# Learned estimates of DFT results for possibly hypothetical materials (not simulated directly)

formula & symmetry & functional & result \\
\hline
SrB$_2$S$_4$ & P4/nbm, tetragonal & ML-r²SCAN shifted to the HSE06 gap & theoretical maximum power conversion efficiency of a 0.5 μm thick solar cell from direct absorption 0.0 % \\
lanthanum oxide (110) (Ia$\bar{3}$)/lithium niobite (0001) (P6$_3$/mmc) & - & ML-r²SCAN+rVV10 & interfacial dipole 0.43 eV \\
MnCo$_3$Sn$_2$CN & Pmma, orthorhombic & ML-r2SCAN meta-GGA & absorptance averaged over the solar spectrum in the opaque limit 47.4 % \\
Sr$_8$Ca$_7$Zn$_9$As$_{16}$ & P$\bar{3}$m1, trigonal & ML-HSE06 hybrid DFT & predicted energy gap including spin-orbit interaction 0.82 eV \\
CaMgGa4 & Cmcm & ML-r2SCAN meta-GGA & optical reflectivity R at 633 nm 68.5 % \\
GaVO$_4$ & I$\bar{4}$, tetragonal & ML-r2SCAN meta-GGA & highest e$_{31}$,f under substrate clamping 0.289 C/m2 \\
ScHf$_2$W & P4/mmm, tetragonal & ML-r2SCAN meta-GGA & interband ε$_2$ at 3 eV 14.0 \\
Cu$_3$Ta$_7$O$_{19}$ & C2, monoclinic & ML-r²SCAN+U+rVV10 & hydrostatic pressure coefficient of the energy gap 6 meV/GPa \\